Task: estimate the ML-r2SCAN meta-GGA result for PbCu16Si7O40 in Cm.
Answer: E 162 GPa